Approximate values from a learned model for known or invented materials (not calculations)

ML-r2SCAN with hybrid band edges gives a-Pr0.7Ga0.3O1.5 on a MoS2 monolayer substrate (remark: a learned potential made the glass; this method failed a lab check; 4f levels left out) a conduction-edge offset (insulator relative to the semiconductor) of 3.20 eV.

ML-r2SCAN with hybrid band edges gives amorphous Al0.8Sr0.2O1.4 on GaN (remark: a learned potential made the glass; this method failed a lab check) a conduction-edge offset (insulator relative to the semiconductor) of 2.40 eV.

ML-r2SCAN with hybrid band edges gives a-MgBaO2 on a GaN substrate (remark: a learned potential made the glass; this method failed a lab check) a conduction-edge offset (insulator relative to the semiconductor) of 1.21 eV.

ML-r2SCAN with hybrid band edges gives amorphous Ho1O1.09N0.27 on GaN (remark: a learned potential made the glass; this method failed a lab check; 4f levels left out) a conduction-edge offset (insulator relative to the semiconductor) of 1.01 eV.

ML-r2SCAN with hybrid band edges predicts that amorphous B0.9Si0.1O1.13N0.28 on GaN (remark: a learned potential made the glass; this method failed a lab check) has a conduction-edge offset (insulator relative to the semiconductor) of 4.37 eV.

ML-r2SCAN with hybrid band edges gives a-Si0.7Dy0.3O1.13N0.48 on a Si substrate (remark: a learned potential made the glass; this method failed a lab check; 4f levels left out) a conduction-edge offset (insulator relative to the semiconductor) of 2.01 eV.

ML-r2SCAN with hybrid band edges gives a-In0.7Al0.3O1.5 on a 4H-SiC substrate (remark: a learned potential made the glass; this method failed a lab check) a conduction-edge offset (insulator relative to the semiconductor) of -1.85 eV.

ML-r2SCAN with hybrid band edges gives a-Ca0.6Be0.4O on a GaN substrate (remark: a learned potential made the glass; this method failed a lab check) a conduction-edge offset (insulator relative to the semiconductor) of 1.53 eV.

ML-r2SCAN with hybrid band edges gives a-Ga0.9Ba0.1O1.1 on a 4H-SiC substrate (remark: a learned potential made the glass; this method failed a lab check) a conduction-edge offset (insulator relative to the semiconductor) of -0.99 eV.

ML-r2SCAN with hybrid band edges gives amorphous Sm0.5Zn0.5O0.91N0.23 on Ge (remark: a learned potential made the glass; this method failed a lab check; 4f levels left out) a conduction-edge offset (insulator relative to the semiconductor) of 1.29 eV.

ML-r2SCAN with hybrid band edges gives amorphous Al0.6Sc0.4O1.5 on 4H-SiC (remark: a learned potential made the glass; this method failed a lab check) a conduction-edge offset (insulator relative to the semiconductor) of 1.08 eV.

ML-r2SCAN with hybrid band edges predicts that a-Tm0.8Si0.2O1.6 on a GaN substrate (remark: a learned potential made the glass; this method failed a lab check; 4f levels left out) has a conduction-edge offset (insulator relative to the semiconductor) of 2.03 eV.